A fitted model's guesses for real and hypothetical materials.

compound & theory & remark & electron barrier from the first layer into the second [eV] \\
\hline
K0.5Ag0.5TaO3/Ba0.5Sr0.5Hf0.75Ti0.25O3 heterostructure grown on PbHf0.25Ti0.75O3(001) & an ML model of a dielectric-dependent hybrid+SOC & this method failed a lab check & 0.68 \\
SrSnO3/SrTiO3 on LaAl0.25Sc0.75O3(001) & an ML model of a dielectric-dependent hybrid+SOC & this method failed a lab check & -0.11 \\